Crystal	Space group	Method	Onset of direct absorption at 10 per μm [eV]
LaBiSnS5	C2/c	ML-r²SCAN+rVV10 shifted to the HSE06 gap	2.58
orthorhombic MgWO4	Pna2_1	ML-r²SCAN+U shifted to the HSE06 gap	4.72
tetragonal K5AuTeO2	P4/mmm	ML-r²SCAN shifted to the HSE06 gap+SOC	4.01
rhombohedral Cs2Pt(IO3)6	R-3	ML-r²SCAN shifted to the HSE06 gap	4.34